{"formula": "NaF (100) (Fm-3m) grown on Sb₂Te₃ (0001) (R-3m)", "xc": "ML-r2SCAN+rVV10", "shortest interfacial contact distance [angstrom]": 3.34}
{"formula": "TiSi₂ (010) (Cmcm) grown on ZrH₂ (101) (I4/mmm)", "xc": "ML-r2SCAN+rVV10", "shortest interfacial contact distance [angstrom]": 1.93}
{"formula": "MgCl₂ (0001) (P-3m1) grown on InP (111)B (F-43m)", "xc": "ML-r2SCAN+rVV10", "shortest interfacial contact distance [angstrom]": 3.21}
{"formula": "LaSn₃ (110) (Pm-3m) grown on Mo₂N (100) (I4₁/amd)", "xc": "ML-r2SCAN+rVV10", "shortest interfacial contact distance [angstrom]": 2.54}
{"formula": "V₂GaC (0001) (P6₃/mmc) grown on LaAlO₃ (10-14) (R-3c), lattice match 2", "xc": "ML-r2SCAN+rVV10", "shortest interfacial contact distance [angstrom]": 1.98}
{"formula": "AgCl (100) (Fm-3m) grown on SrIn₂P₂ (0001) (P6₃/mmc)", "xc": "ML-r2SCAN+rVV10", "shortest interfacial contact distance [angstrom]": 2.58}
{"formula": "CuTe (001) (Pmmn) grown on NaHoS₂ (0001) (R-3m)", "xc": "ML-r2SCAN+rVV10", "shortest interfacial contact distance [angstrom]": 3.24}
{"formula": "Ru (10-11) (P6₃/mmc) grown on SrTiO₃ (100) (Pm-3m)", "xc": "ML-r2SCAN+rVV10", "shortest interfacial contact distance [angstrom]": 2.07}
{"formula": "LaGaO₃ (110) (Pnma) grown on TiIr₃ (111) (Pm-3m)", "xc": "ML-r2SCAN+rVV10", "shortest interfacial contact distance [angstrom]": 1.93}
{"formula": "P42/mnm MoO2(100) on I41/amd ThSiO4(100)", "xc": "ML-r2SCAN+rVV10", "shortest interfacial contact distance [angstrom]": 1.97}
{"formula": "Fmmm Cs2P3(001) on P3221 SiO2(01-11)", "xc": "ML-r2SCAN+rVV10", "shortest interfacial contact distance [angstrom]": 2.89}
{"formula": "P-421m BaTe3(101) on Pbcn MgNb2O6(100)", "xc": "ML-r2SCAN+rVV10", "shortest interfacial contact distance [angstrom]": 2.48}
{"formula": "HfN (100) (Fm-3m) grown on ZrOS (110) (P2₁3)", "xc": "ML-r2SCAN+rVV10", "shortest interfacial contact distance [angstrom]": 2.22}
{"formula": "PbTiO₃ (210) (P4mm) grown on ZnO (0001)A (P6₃mc)", "xc": "ML-r2SCAN+rVV10", "shortest interfacial contact distance [angstrom]": 1.91}
{"formula": "Ag (100) (Fm-3m) grown on Sr₃V₂O₈ (0001) (R-3m)", "xc": "ML-r2SCAN+rVV10", "shortest interfacial contact distance [angstrom]": 2.62}
{"formula": "CdF₂ (110) (Fm-3m) grown on Ru (10-10) (P6₃/mmc)", "xc": "ML-r2SCAN+rVV10", "shortest interfacial contact distance [angstrom]": 2.10}